{"compound": "GaCu3", "space_group": "I4/mmm, #139", "method": "ML-r²SCAN", "abs. cross section per particle volume (small sphere in water, 400–700 nm) [μm²/μm³]": 24}
{"compound": "HfVNbTa", "space_group": "F-43m, #216", "method": "ML-r²SCAN", "abs. cross section per particle volume (small sphere in water, 400–700 nm) [μm²/μm³]": 14}
{"compound": "RhBi2Sn2Co", "space_group": "P3m1, #156", "method": "ML-r²SCAN", "abs. cross section per particle volume (small sphere in water, 400–700 nm) [μm²/μm³]": 12}
{"compound": "Au4Pt6Ir6GaTi9", "space_group": "P4/mmm, #123", "method": "ML-r²SCAN", "abs. cross section per particle volume (small sphere in water, 400–700 nm) [μm²/μm³]": 8.9}
{"compound": "Zn9Pd2Ca", "space_group": "I41/amd, #141", "method": "ML-r²SCAN", "abs. cross section per particle volume (small sphere in water, 400–700 nm) [μm²/μm³]": 18}
{"compound": "Ca2NiGa3Ge4", "space_group": "P-4m2", "method": "ML-r²SCAN", "abs. cross section per particle volume (small sphere in water, 400–700 nm) [μm²/μm³]": 13}
{"compound": "V8C2N3", "space_group": "C2/m", "method": "ML-r²SCAN", "abs. cross section per particle volume (small sphere in water, 400–700 nm) [μm²/μm³]": 13}
{"compound": "AgCu4Sc5", "space_group": "P4/mmm, #123", "method": "ML-r²SCAN", "abs. cross section per particle volume (small sphere in water, 400–700 nm) [μm²/μm³]": 28}
{"compound": "Sn8In8La3Ba3", "space_group": "P42/nmc, #137", "method": "ML-r²SCAN", "abs. cross section per particle volume (small sphere in water, 400–700 nm) [μm²/μm³]": 14}
{"compound": "Zn2PdZr2", "space_group": "P4/mbm, #127", "method": "ML-r²SCAN", "abs. cross section per particle volume (small sphere in water, 400–700 nm) [μm²/μm³]": 17}
{"compound": "SrPdAuGe2", "space_group": "I-4m2", "method": "ML-r²SCAN", "abs. cross section per particle volume (small sphere in water, 400–700 nm) [μm²/μm³]": 23}
{"compound": "Ca8Mg2Ga", "space_group": "C2/m", "method": "ML-r²SCAN", "abs. cross section per particle volume (small sphere in water, 400–700 nm) [μm²/μm³]": 47}